Output of a DFT surrogate (not simulated directly):

ML-r2SCAN meta-GGA gives a-GeSiSbTe (atomic ratio Ge:Si:Sb:Te = 30:25:21:24) (remark: a learned potential made the glass) a static dielectric constant of 24.
ML-r2SCAN meta-GGA predicts that a-AgGeTeS (atomic ratio Ag:Ge:Te:S = 4:29:30:37) (remark: a learned potential made the glass) has a static dielectric constant of 15.